Estimates for ideal, clean interfaces

- P63/mmc Ta2GaC(0001) on I41/amd WB(001): ML-predicted r2SCAN+rVV10 work of separation W_sep 5.78 J m-2
- Pm-3m ThTe(110) on P31c Si3N4(10-10): ML-predicted r2SCAN+rVV10 (remark: this method failed a lab check: work of separation) work of separation W_sep 2.42 J m-2
- Cmcm Nb2B3(010) on Fm-3m DyH2(110): ML-predicted r2SCAN+rVV10 work of separation W_sep 2.26 J m-2
- P63mc Ru7B3(0001) on Fm-3m Au(111): ML-predicted r2SCAN+rVV10 work of separation W_sep 3.23 J m-2
- F-43m CdSe(110) on Fm-3m Cs2PtCl6(110): ML-predicted r2SCAN+rVV10 work of separation W_sep 0.19 J m-2
- Pm-3m SrMg(110) on Fm-3m ThN(100): ML-predicted r2SCAN+rVV10 work of separation W_sep 1.15 J m-2
- Pnma LaAsTe(001) on R-3m RbPrSe2(0001): ML-predicted r2SCAN+rVV10 work of separation W_sep 0.63 J m-2
- P42/mmc PtS(110) on P-3m1 HfSe2(0001): ML-predicted r2SCAN+rVV10 work of separation W_sep 0.44 J m-2
- I4/mmm ZrAl3(001) on I-4 ZnIn2Se4(100): ML-predicted r2SCAN+rVV10 (remark: this method failed a lab check: work of separation) work of separation W_sep 1.09 J m-2
- Pm-3m BaMoO3(110) on P63/mmc MoS2(0001): ML-predicted r2SCAN+rVV10 (remark: this method failed a lab check: work of separation) work of separation W_sep 0.5 J m-2
- I4/m Hf5Te4(110) on I4/mmm Tb2O2Te(102): ML-predicted r2SCAN+rVV10 (remark: this method failed a lab check: work of separation) work of separation W_sep 1.14 J m-2
- P63/mmc Hf(0001) on P6/mmm NdGa2(0001): ML-predicted r2SCAN+rVV10 work of separation W_sep 3.28 J m-2